# ML estimates for known or invented materials (not simulated directly)

Compound, Symmetry, Method, ion-clamped dielectric constant
TiTe3O8, Ia-3, ML-r2SCAN, 5.20
La6Ga11NbO28, "C2, No. 5", ML-r2SCAN, 3.83
Sr2CuF8, "C2/m, No. 12", ML-HSE06, 2.76
RuGe2, Cmce, ML-r2SCAN, 24.2